Estimates from a network trained on simulations for real and hypothetical materials

formula; symmetry; system; theory; result
rhombohedral yttrium carbodiimide (Y2(CN2)3); R-3c; -; ML-DFT-r2SCAN; r2SCAN-BTE orientationally averaged lattice thermal conductivity at room temperature in the isotopically pure limit 2.7 W m-1 K-1
orthorhombic Zn2MgSe3; Imm2; -; ML-r2SCAN+rVV10; r2SCAN-BTE orientationally averaged lattice thermal conductivity at room temperature in the isotopically pure limit 14 W m-1 K-1
tetragonal ZnNaP; P4/nmm; at a temperature of 300 K; ML-DFT-r2SCAN; lattice thermal conductivity without isotope scattering 3 W m-1 K-1
Cu2TiSiSe3S; Cm; -; ML-r2SCAN+rVV10; r2SCAN-BTE orientationally averaged lattice thermal conductivity at room temperature in the isotopically pure limit 5 W m-1 K-1
VCuAs2O8F2; P-1; at 300 K; ML-r2SCAN+U; lattice thermal conductivity without isotope scattering 5 W m-1 K-1
hexagonal YBaSi4As7; P63mc; at a temperature of 300 K; ML-DFT-r2SCAN; lattice thermal conductivity without isotope scattering 2.0 W m-1 K-1
monoclinic Al9BaGe9Sb7O50; C2/c; at a temperature of 300 K; ML-DFT-r2SCAN; lattice thermal conductivity without isotope scattering 10 W m-1 K-1
rhombohedral beryllium bromide (BeBr2); R-3m; at a temperature of 300 K; ML-r2SCAN+rVV10; lattice thermal conductivity without isotope scattering 3.2 W m-1 K-1